Machine-learning estimates, not calculations

| compound | functional | remark | W_sep [J/m2] |
|---|---|---|---|
| CaAg(001) (Cmcm)/SrWO₄(001) (I4₁/a) interface | ML-r²SCAN+rVV10 | this method failed a lab check: work of separation | 0.87 |
| CuGaS₂(110) (I4̄2d)/HfO₂(100) (P4₂/nmc) interface | ML-r²SCAN+rVV10 | - | 1.42 |